Machine-learning estimates, not calculations

Q: What does ML-estimated r2SCAN+rVV10 give for the ZrPtGe(001) [Pnma]/Sr$_2$Ru$_3$O$_{10}$(100) [C2/m] interface?
A: The work of separation per unit area is 2.27 J m-2.